Surrogate-model predictions

Calculations on a hexagonal Hf (0001)/hexagonal Ti₃AlC₂ (0001) junction with ML-predicted r2SCAN+rVV10 yield a work of separation W_sep of 4.41 J/m2.